Estimated by a model fitted to DFT

Task: estimate the surrogate r²SCAN+rVV10 result for La(001) on top of Nb2C(0001) (remark: this method has passed no lab check, and failed one on pairs that react).
Answer: work of separation (WoS) 2.89 J/m2

Task: estimate the surrogate r²SCAN+rVV10 result for I41md NbAs(103) on P63/mmc Sr(10-11).
Answer: work of interfacial separation 1.79 J/m2

Q: What does surrogate r²SCAN+rVV10 give for α-W(111) on β-Co(110)?
A: The work of interfacial separation is 5.15 J/m2.

Q: What does surrogate r²SCAN+rVV10 give for F-43m GaAs(110) on Pnma SrHfO3(001)?
A: The work of interfacial separation is 1.35 J/m2.

Task: estimate the surrogate r²SCAN+rVV10 result for rhombohedral Ni3S2(01-12) on body-centered cubic Nb(110).
Answer: work of interfacial separation 3.68 J/m2

Task: estimate the surrogate r²SCAN+rVV10 result for F-43m NiMnSb(110) on Pa-3 MgTe2(110) (remark: this method failed a lab check: work of separation).
Answer: work of interfacial separation 1.55 J/m2

Q: What does surrogate r²SCAN+rVV10 give for Immm Nb3B4(001) on Fd-3m Ag2MoO4(110) (remark: this method failed a lab check: work of separation)?
A: The work of interfacial separation is 2.8 J/m2.

Task: estimate the surrogate r²SCAN+rVV10 result for trigonal NiTe2(0001) on body-centered cubic V(110).
Answer: work of interfacial separation 2.67 J/m2

Q: What does surrogate r²SCAN+rVV10 give for cubic Ti2C(111) on D0a Cu3Al(100)?
A: The work of interfacial separation is 4.15 J/m2.

Task: estimate the surrogate r²SCAN+rVV10 result for cubic KNiF3(100) on normal spinel MgIn2S4(100).
Answer: work of interfacial separation 0.53 J/m2

Task: estimate the surrogate r²SCAN+rVV10 result for hexagonal MgTe(10-10) on rhombohedral AgScO2(01-12).
Answer: work of interfacial separation 0.66 J/m2

Q: What does surrogate r²SCAN+rVV10 give for cubic SrMg(100) on tetragonal Zr2Ni(101)?
A: The work of interfacial separation is 2.17 J/m2.

Q: What does surrogate r²SCAN+rVV10 give for P63/mcm Zr5Si3(10-10) on Pm-3m SrHg(110)?
A: The work of interfacial separation is 2.08 J/m2.

Q: What does surrogate r²SCAN+rVV10 give for hexagonal WC(10-11) on tetragonal CdAs2(110) (remark: this method failed a lab check: work of separation)?
A: The work of interfacial separation is 2.2 J/m2.

Task: estimate the surrogate r²SCAN+rVV10 result for trigonal Cs2PtC2(10-10) on HfO2(011) (Pbca).
Answer: work of interfacial separation 0.89 J/m2

Task: estimate the surrogate r²SCAN+rVV10 result for P42/nmc HgI2(001) on I4/mmm Ca4Sb2O(001).
Answer: work of interfacial separation 0.45 J/m2

Task: estimate the surrogate r²SCAN+rVV10 result for β-Mg2Si(110) on monoclinic LaTaO4(100).
Answer: work of interfacial separation 1 J/m2

Q: What does surrogate r²SCAN+rVV10 give for monoclinic MoO2(10-1) on rhombohedral InF3(01-12) (remark: this method failed a lab check: work of separation)?
A: The work of interfacial separation is 1.84 J/m2.

Q: What does surrogate r²SCAN+rVV10 give for hexagonal Cd(0001) on orthorhombic CuSe2(101)?
A: The work of interfacial separation is 0.76 J/m2.

Q: What does surrogate r²SCAN+rVV10 give for orthorhombic BiTi8O7(010) on rhombohedral AlF3(11-20) (remark: this method failed a lab check: work of separation)?
A: The work of interfacial separation is 0.96 J/m2.

Task: estimate the surrogate r²SCAN+rVV10 result for Rh(001) on top of Al-terminated Ti3AlC2(0001) (remark: this method has passed no lab check, and failed one on pairs that react).
Answer: work of separation (WoS) 5.59 J/m2

Task: estimate the surrogate r²SCAN+rVV10 result for orthorhombic VB(111) on A15 W(100).
Answer: work of interfacial separation 5.73 J/m2

Task: estimate the surrogate r²SCAN+rVV10 result for I4/mmm NbGa3(112) on P63mc ZnO(11-20) (remark: this method failed a lab check: work of separation).
Answer: work of interfacial separation 1.94 J/m2

Task: estimate the surrogate r²SCAN+rVV10 result for trigonal Te(10-10) on cubic KCl(110).
Answer: work of interfacial separation 0.25 J/m2